# Machine-learning estimates for known or invented materials (not calculations)

ML-PBEsol run on CoNb2S3 (P4/mmm), (110) surface finished: electron work function = 4.31 eV
ML-r2SCAN run on Er3Zr2Ge4 (P21/c), (010) surface finished: electron work function = 3.99 eV
ML-HSE06 run on BAsS4 (I222), (010) surface, from the bulk band edges finished: ionisation energy = 6.61 eV
ML-r2SCAN with HSE06 band edges run on As₁₆Be₅Mg₁₅Sr₄ (Cc), Li substituting for Mg (Li_Mg) (remark: further charges may be stable) finished: (0/-1) acceptor level above the valence band = 0.06 eV
ML-HSE06 + spin-orbit coupling run on InSb₀.₃₇₅P₀.₆₂₅/In₀.₈₁₂₅Al₀.₁₈₇₅As₀.₉₃₇₅P₀.₀₆₂₅ heterojunction grown on InAs(001) (remark: this method failed a lab check) finished: barrier height for holes going from InP₀.₆₂₅Sb₀.₃₇₅ to In₀.₈₁₂₅Al₀.₁₈₇₅As₀.₉₃₇₅P₀.₀₆₂₅ = 0.28 eV
ML-r2SCAN+U run on Co₃F₂₂Ge₂Na₃Sr₃ (P2₁2₁2₁) (remark: without LO-TO splitting) finished: maximum zone-center phonon frequency (no LO-TO splitting) = 595 cm⁻¹
ML-r2SCAN run on (201)-oriented Bi₃La₁₂NbO₂₈ surface (C2/m) finished: surface energy per unit area = 0.80 J/m²
ML-r2SCAN+rVV10 run on CeNa₄Te₈Y₃ (R-3m) finished: effective mass of electrons = 0.68 m_0
ML-r2SCAN+rVV10 run on Pt(111) [Fm-3m] on top of ZrPtGe(001) [Pnma] (remark: this method failed a lab check) finished: W_sep = 4.32 J/m²
ML-r2SCAN+rVV10 run on C₁₂H₁₃Fe₂NO₆S₂ (P-1) finished: valence-band hole effective mass = 25.9 m_0
ML-r2SCAN with hybrid band edges run on a-Mg₀.₇Si₀.₃O₁.₃/single-layer WS₂ stack (remark: a learned potential made the glass; this method failed a lab check) finished: CBO (Mg₀.₇Si₀.₃O₁.₃ minus WS₂) = 2.77 eV
ML-HSE06 run on O₂₄PbV₆Zr₄ (P2₁2₁2₁) finished: high-frequency dielectric constant = 3.73
ML-HSE06 run on melt-quenched amorphous 65MgO–25SiO₂–10TiO₂ (mol%) (remark: a learned potential made the glass) finished: predicted energy gap including band tails = 4.70 eV
ML-r2SCAN run on Al₃Mg₉Sn₂Tl (C2/m) finished: predicted electronic band gap = 0.00 eV
ML-r2SCAN with HSE06 band edges run on La2MgGeO6 (R-3), Al on Ge's site (remark: further charges may be stable) finished: (0/-1) acceptor level above the valence band = 0.92 eV
ML-r2SCAN run on crystalline Ta3Sr on amorphous HfSiO4 (remark: a learned potential made the glass; this method failed a lab check) finished: eWF = 3.66 eV
ML-r2SCAN run on MnAg (Cmmm) finished: bulk modulus B = 93 GPa
ML-r2SCAN run on Fe2IrPt9 (P4/mmm) finished: plasma frequency ωp = 4.17 eV
ML-HSE06 + spin-orbit coupling run on In₀.₃₁₂₅Al₀.₆₈₇₅As₀.₅P₀.₅/Ge₀.₅₉₃₇₅Si₀.₄₀₆₂₅ heterojunction grown on GaAs(110) (remark: this method failed a lab check) finished: barrier height for holes going from In₀.₃₁₂₅Al₀.₆₈₇₅As₀.₅P₀.₅ to Si₀.₄₀₆₂₅Ge₀.₅₉₃₇₅ = -0.86 eV
ML-r2SCAN+rVV10 run on melt-quenched amorphous 35.1La₂O₃–33.8ZrO₂–31.1SiO₂ (mol%) (remark: a learned potential made the glass) finished: modulus of elasticity in tension = 89 GPa
ML-r2SCAN run on ScNiSi on top of 6H-SiC(000-1) finished: areal energy density of the interface = 1.72 J/m²
ML-r2SCAN run on AgEr₄Ga₃ (I4/mmm) finished: modulus of rigidity (G) = 36.7 GPa
ML-HSE06 + spin-orbit coupling run on Ge₀.₅Si₀.₅/Ge₀.₅₆₂₅Si₀.₄₃₇₅ heterojunction grown on GaAs₀.₆₈₇₅P₀.₃₁₂₅(001) (remark: this method failed a lab check) finished: barrier height for electrons going from Si₀.₅Ge₀.₅ to Si₀.₄₃₇₅Ge₀.₅₆₂₅ = 0.06 eV
ML-r2SCAN run on Ag₃La₃Ru₈ (Immm) finished: predicted electronic band gap = 0.00 eV